Values estimated by a neural network (not calculations):

compound, theory, remark, electron barrier [eV]
1L-ZrS3 on a tungsten (100) electrode, ML-r2SCAN+rVV10 with HSE06 band edges, this method failed a lab check, -0.05
monolayer PbI2 on HfSiS, ML-r2SCAN+rVV10 with HSE06 band edges, this method failed a lab check, 0.48